These calculated values have been blurred a little, so none is exact

We ran approximate DFT-HSE06 on the Mg$_{Si}$–Li$_{i}$ pair in α-quartz SiO$_{2}$ [P3$_{2}$21] (remark: the host may rearrange around Li_i(-1)) and found that its binding energy (positive if they attract) (Fermi level at the conduction band's bottom) is 0.81 eV. We ran approximate DFT-HSE06 on Ge on Y's site next to a vacancy of O in cubic Y2O3 [Ia-3] and found that its binding energy (positive if they attract) (Ge_Y(+1) + v_O(+2) → Ge_Y–v_O(+3)) is 0.52 eV. When N on B's site next to N on B's site in h-BN [P63/mmc] is calculated with approximate DFT-HSE06, the binding energy (positive if they attract) (N_B(0) + N_B(0) → N_B–N_B(0)) is 0.18 eV. We ran approximate DFT-HSE06 on the Al$_{Si}$–F$_{i}$ pair in 4H-SiC [P6$_{3}$mc] and found that its binding energy (positive if they attract) (between neutral defects) is 2.75 eV.